Estimated by a model fitted to DFT

413 MAX phase AlTi4N3(0001) grown on B2 TiTc(110); ML-predicted r²SCAN+rVV10; ideal work of separation 4.87 J m⁻²
hexagonal AuSn(10-11) grown on fcc Ac(111); ML-predicted r²SCAN+rVV10; ideal work of separation 2.48 J m⁻²